Machine-learning estimates for real and hypothetical materials (not calculations).

LaRhPdSnSb (space group P4/nmm, no. 129), (001) slab / ML-r²SCAN / workfunction 3.96 eV
sodium dimolybdate (Na₂Mo₂O₇) (space group Cmce, no. 64), (001) slab / ML-r²SCAN / surface energy 0.33 J m⁻²
Y₂In₂Ga intermetallic (space group Immm, no. 71) / ML-r²SCAN / elastic shear modulus 35.3 GPa
K5V3F14 (space group Cccm) / ML-r2SCAN+U / bulk modulus B0 40.9 GPa
monolayer Bi2Se3 on Bi(0001) / ML-r2SCAN+rVV10 with HSE06 band edges (remark: this method failed a lab check) / φBn -0.77 eV
amorphous Si46W23Au19Y12 oxide / ML-r2SCAN+rVV10 (remark: a learned potential made the glass) / mass density (ρ) 4.63 g/cm^3
film of Cd(0001) on ZnO(112̄0) / ML-r2SCAN+rVV10 with HSE06 band edges / φBn 0.00 eV
rock-salt KF(100) on a tetragonal NiF₂(100) substrate / ML-r2SCAN+rVV10 with HSE06 band edges / VBO (film relative to the substrate) 0.40 eV
MgZn₆O₇ (magnesium zinc oxide) (space group C2, no. 5) / ML-DD-RSH-CAM with spin-orbit coupling / estimated bandgap energy 4.34 eV
LaWN3 (space group R3m) / ML-r²SCAN / estimated bandgap energy 1.12 eV
ScMgPtIn intermetallic (space group F4̄3m, no. 216), neutral Pt vacancy, Pt-rich / ML-r²SCAN / formation energy 2.88 eV
monolayer HfSe2 on PdTe2 / ML-r2SCAN+rVV10 / work of adhesion W_adh for rigid separation 0.26 J m⁻²
K2CaMgP2 (space group Ibam), (013) surface, from the bulk band edges / ML-HSE / IP 3.10 eV
Bi₈Sb₇PO₃₂ (space group P1̄, no. 2) / ML-r²SCAN / estimated bandgap energy 2.95 eV
a-As₁₄Te₈₆ (at.%) / ML-r2SCAN+D3 (remark: a learned potential made the glass) / estimated band gap excluding tail states 0.86 eV
Hf (space group P63/mmc), dilute Mn solute / ML-r²SCAN / heat of solution ΔH_sol from the pure element 0.42 eV